Formula	Symmetry	Functional	Result
Rh5Cu	P21/m, #11	ML-r²SCAN	lowest plasma frequency 4.13 eV
Sr2Zn7Cu3F24	R-3m	ML-r²SCAN and HSE06	reflectance below the gap 0.0423